Output of a DFT surrogate for possibly hypothetical materials

Mg12ZrAgPtRh (P42/mmc) / ML-r2SCAN / D(EF) 0.42 per eV per atom
4H-SiC(0001) contacted by NiZn / ML-r²SCAN with HSE06 band edges (remark: this method failed a lab check) / EF − Ev at the interface 1.8 eV